Learned estimates of DFT results for materials that may not exist:

[ML-r2SCAN] tetragonal MoHf2Cu (space group P4/mmm): reflectance (633 nm) = 48.3 %
[ML-r2SCAN+rVV10] Si2Sn6Sb3Te12As (space group P-3m1): reflectance (633 nm) = 67.7 %
[ML-r2SCAN] tetragonal BiSnY11Sb3C3 (space group I-4): reflectance (633 nm) = 37.1 %
[ML-r2SCAN] trigonal NbTiGeSb (space group P-3m1): reflectance (633 nm) = 48.8 %
[ML-r2SCAN] monoclinic Au8NiCoMn2Sc2 (space group C2/m): reflectance (633 nm) = 56.6 %
[ML-r2SCAN+rVV10] monoclinic Y6SbBi2Se3 (space group Cm): reflectance (633 nm) = 27.7 %
[ML-r2SCAN] Zr6OV (space group R32): reflectance (633 nm) = 57.4 %
[ML-r2SCAN] orthorhombic CuCaAs2 (space group Cmcm): reflectance (633 nm) = 52.6 %
[ML-r2SCAN] tetragonal AuSn3Sc2P4 (space group P-4m2): reflectance (633 nm) = 54.0 %
[ML-r2SCAN+rVV10] MgGdO (space group C2/m): reflectance (633 nm) = 57.2 %
[ML-r2SCAN] tetragonal AgYAsSe (space group P4/nmm): reflectance (633 nm) = 38.2 %
[ML-r2SCAN] tetragonal Zn3AuLa4 (space group P4/mmm): reflectance (633 nm) = 60.2 %